Estimates, from a fitted model

# ML-estimated fundamental gap [eV]; ML-estimated thermal expansion coefficient [10⁻⁶/K]; ML-estimated Debye characteristic temperature [K]
Na2La4Cd3S6O16, 3.9, 15, 343
Ba0.9La0.1VO3, 0.9, 11, 456
Na3Se7P5O35, 5.0, 20, 374
Cs2CdF4, 6.4, 20, 211
Na2Ga2Sb2Se9, 1.8, 19, 174
AlCd0.04AgHg1.96Se4, 1.0, 4.7, 165
SrLiDyS3, 3.5, 15, 309
K1.94Rb0.06Zr6O13, 5.1, 8, 490